However they are worded, all statements below give machine-learned estimates of the named method's results, not calculations or measurements. Some random noise has been added.

Turning to Pd on the Si sublattice adjacent to substitutional Ba on the Si site in β-Si3N4 (remark: all defects neutral), the ML-HSE06 defect-pair binding energy amounts to 0.7 eV.
Applied to As substituting for O next to one Au atom in an interstitial position in bixbyite Sc2O3, ML-HSE06 gives the neutral-pair binding energy (positive when the pair is more stable than its separate neutral parts) as about 1.1 eV.
The table lists the ML-HSE06 binding energy (drop in energy from two distant neutral defects to one neutral pair) for O substituting for S immediately neighbouring Zr at a site normally held by W in monolayer WS2 as 1.05 eV.
Q: What is the ML-HSE06 pair binding energy (energy of the isolated neutral defects minus that of the neutral pair) for Te occupying one As site with the Na interstitial as its nearest neighbour in zinc-blende BAs? A: 0.9 eV.
Using ML-HSE06, we find that the binding energy (neutral pair relative to its separate neutral parts, positive if bound) for Au on the Si sublattice and interstitial Zr side by side in hafnon, HfSiO4 is about 9.7 eV.
The ML-HSE06 result for the binding energy (separated minus paired, all defects neutral) of a pair of adjacent defects in La2O3 (P-3m1) comprising the Nb interstitial and an interstitial Ru atom is 1.11 eV.
Note that the ML-HSE06 neutral-pair binding energy (positive when the pair is more stable than its separate neutral parts) for GeO2 (P3121) with Si occupying one O site sitting right next to substitutional S on the O site is 0.14 eV.
The short answer is that the ML-HSE06 neutral complex binding energy for the first-neighbour pair formed by a vacancy on the O sublattice and O at an interstitial site in β-Ga2O3 is 6.18 eV.
[ML-HSE06] The pair binding strength (energy by which the neutral pair lies below its separate neutral constituents) for a vacancy on the Te sublattice as a nearest neighbour of substitutional Ge on the Zn site in zinc-blende ZnTe is about 1.55 eV.
The predicted binding energy (energy released when two neutral defects form a neutral pair) for substitutional N on the As site and the Sb-on-In substitution side by side in In0.5Ga0.5As, with In and Ga in alternate (001) planes (the real alloy is mostly random), using ML-HSE06, is 0.8 eV.
Within the ML-HSE06 approximation, the binding energy for substitutional Bi on the O site and Hf substituting for In side by side in In2O3 (Ia-3) (remark: all defects neutral) takes the value about 0.0 eV.
With ML-HSE06, the defect-defect binding energy for the nearest-neighbour configuration of substitutional Br on the Te site and the vanadium interstitial in ZnTe (F-43m) (remark: all defects neutral) is 0.0 eV.
For the F_i defect and interstitial Ru side by side in La2O3 (P-3m1), the binding energy (separated minus paired, all defects neutral) at the ML-HSE06 level of theory is 3.8 eV.
